Crystal	Functional	Remark	Result
a-Ta₀.₄₉Al₀.₂₄Si₀.₁₉Sc₀.₀₈O₂.₀₈₅	ML-HSE	a learned potential made the glass	estimated energy gap including band tails 4.9 eV
a-Y₀.₄₉Si₀.₃₅Sr₀.₁₆OxNy (N/(N+O) = 0.37)	ML-r²SCAN	a learned potential made the glass	estimated energy gap including band tails 3.0 eV
a-Sb₁₅Se₇₅Si₁₀	ML-r2SCAN+D3	a learned potential made the glass	estimated Eg excluding tail states 1.4 eV
a-As₄₅Ga₅₅	ML-r2SCAN+D3	a learned potential made the glass	estimated Eg excluding tail states 1.7 eV
a-Mg₀.₅₁Si₀.₄₉OxNy (N/(N+O) = 0.37)	ML-r²SCAN	a learned potential made the glass	estimated energy gap including band tails 3.1 eV
a-As₂₃Ge₄₁S₃₆	ML-r2SCAN+D3	a learned potential made the glass	estimated Eg excluding tail states 1.4 eV
amorphous Ta50Mg27Si23 oxide	ML-r²SCAN	a learned potential made the glass	estimated energy gap including band tails 3.8 eV
a-Si₀.₈₇Al₀.₁₁Y₀.₀₂O₁.₉₃₅	ML-HSE	a learned potential made the glass	estimated energy gap including band tails 6.2 eV
a-As₃₀Ga₃₇Te₃₃	ML-HSE	a learned potential made the glass	estimated Eg excluding tail states 1.7 eV
a-Ge₁₆S₇₇Te₇	ML-HSE	a learned potential made the glass	estimated Eg excluding tail states 2.7 eV
amorphous Si38Te45S17	ML-HSE	a learned potential made the glass	estimated Eg excluding tail states 2.1 eV
a-Si₀.₅₄Mg₀.₂₉Al₀.₁₇O₁.₆₂₅	ML-HSE	a learned potential made the glass	estimated energy gap including band tails 5.5 eV
a-Ge₀.₈₈Ta₀.₁₂O₂.₀₆	ML-HSE	a learned potential made the glass	estimated energy gap including band tails 4.9 eV
amorphous Ge39Si21Te40	ML-r2SCAN+D3	a learned potential made the glass	estimated Eg excluding tail states 1.1 eV
amorphous Sb70Mg30 oxide	ML-r²SCAN	a learned potential made the glass	estimated energy gap including band tails 2.6 eV
amorphous As31Si31Se38	ML-HSE	a learned potential made the glass	estimated Eg excluding tail states 2.3 eV